Neural-network predictions for possibly hypothetical materials.

Compound; Theory; Remark; Mass density ρm [g/cm³]
melt-quenched amorphous Si₁₈Ga₉Te₄₄Se₂₉; ML-r2SCAN+rVV10; a learned potential made the glass; 4.47
melt-quenched amorphous 63Ta₂O₅–27Nb₂O₅–10Bi₂O₃ (mol%); ML-r2SCAN+rVV10; a learned potential made the glass; 6.70
melt-quenched amorphous 28.8Ga₂O₃-56.1SnO₂-15.1In₂O₃ (mol%); ML-r2SCAN+rVV10; a learned potential made the glass; 6.23
melt-quenched amorphous La₁₉Ta₁₁Te₄₃S₂₇; ML-r2SCAN+rVV10; a learned potential made the glass; 6.01
melt-quenched amorphous Si₀.₆₉Ge₀.₃₁O₁.₄₅₅N₀.₃₆₄; ML-r2SCAN+rVV10; a learned potential made the glass; 2.94
melt-quenched amorphous Ge₁₈Sb₃Te₇₉; ML-r2SCAN+rVV10; a learned potential made the glass; 5.51
melt-quenched amorphous Ge₃₄Sb₁₀Se₂₆Te₃₀; ML-r2SCAN+rVV10; a learned potential made the glass; 5.22
melt-quenched amorphous 54.3Al₂O₃–25.2ZrO₂–17.3HfO₂–3.1La₂O₃ (mol%); ML-r2SCAN+rVV10; a learned potential made the glass; 4.64